Rough figures, taken from calculations and perturbed at random

Crystal & Space group & Case & Method & Remark & Transition level below conduction band (0/-1) [eV] \\
\hline
wurtzite GaN & P63mc & As occupying one N site as a nearest neighbour of Cd occupying one Ga site & approximate HSE06 & As_N–Cd_Ga can rearrange into a lower defect & 1.73 \\